Surrogate-model predictions

We ran ML-predicted HSE06 on an empty Si lattice site next to a single Se atom replacing Si in 4H-SiC [P63mc] and found that its binding energy of the +1 complex is 1.67 eV. When La substituting for Al in the first coordination shell of S on the O sublattice in θ-Al2O3 is calculated with ML-estimated HSE06, the neutral binding energy is 0.23 eV. When interstitial Na next to interstitial vanadium (V, which isn't a vacancy) in diamond cubic Si [Fd-3m] is calculated with surrogate DFT-HSE06, the E$_b$ (positive = bound) for ($\mathrm{Na_{i}}$–$\mathrm{vanadium_{i}}$)$^{×}$ formed from $\mathrm{Na_{i}}^{•}$ + $\mathrm{vanadium_{i}}^{×}$ + e⁻ is 0.57 eV. When Cd on Ga's site next to interstitial N in wurtzite GaN is calculated with ML-HSE06, the equilibrium binding energy at the valence band's top is 1.76 eV. When the Nb_Hf substitutional defect and the C interstitial on neighbouring sites in monoclinic HfO2 [P21/c] is calculated with estimated HSE06, the binding energy (positive if they attract) (Nb_Hf(0) + C_i(-2) → Nb_Hf–C_i(-2)) is 0.75 eV. We ran ML-predicted HSE on a pair made of a gallium dopant on an oxygen site and vanadium in an interstitial position in ZnO and found that its binding energy (positive if they attract) (Ga_O(-1) + vanadium_i(+2) → Ga_O–vanadium_i(+1)) is 1.84 eV. When N on O's site next to interstitial Be in α-quartz SiO2 is calculated with surrogate HSE06, the binding energy (positive if they attract) (between neutral defects) is 2.79 eV. We ran surrogate HSE06 on the In_Zr-Fe_i pair in monoclinic ZrO2 and found that its binding energy associated with In_Zr(-1) + Fe_i(+1) → In_Zr–Fe_i(0) is 0.45 eV.